These calculated values have been blurred a little, so none is exact.

Going by approximate r2SCAN+rVV10 with HSE06 band edges, the hole injection barrier for Bi2OS2(001) (P4/nmm) with a Ni3P(110) (I-4) overlayer (remark: this method failed a lab check: a barrier's change between two metals on one substrate) should be 1.69 eV.
For the hole injection barrier of the Si(110)–ZrSi interface, with segregated In (remark: this method failed its lab check), approximate r2SCAN with HSE06 band edges yields about 1.18 eV.
Modelling the Si(001)–Hf3Si2 interface, with segregated Ir (remark: this method failed its lab check) with approximate r2SCAN with HSE06 band edges, one finds that the hole injection barrier is about 0.19 eV.
The approximate r2SCAN+rVV10 with HSE06 band edges functional places the hole injection barrier for monolayer α-In2Se3 (tetrahedral In down) on Au(110) (remark: this method failed a lab check: a barrier's change between two contacts, against spectra) at 1.1 eV.
This section concerns 1L-MoS2 in contact with VTe2 (remark: this method failed a lab check: a barrier's change between two contacts, against spectra), whose hole injection barrier in approximate r2SCAN+rVV10 with HSE06 band edges is about 1.82 eV.
[approximate r2SCAN with HSE06 band edges] The hole injection barrier for the crystalline W3Ta–a-HfO2 interface (remark: a learned potential made the glass; doubtful) is about 3.75 eV.
Q: What is the approximate r2SCAN with hybrid band edges valence band discontinuity (barrier for holes) for a-NbTaO5 on GaN (remark: a learned potential made the glass)? A: 1.18 eV.
Approximate r2SCAN with HSE06 band edges predicts the hole injection barrier for ReZr on amorphous SiO2 (remark: a learned potential made the glass; doubtful) to be about 5.59 eV.
The hole injection barrier that approximate r2SCAN with HSE06 band edges assigns to HfTa on amorphous ZrO2 (remark: a learned potential made the glass; doubtful) is about 4.55 eV.
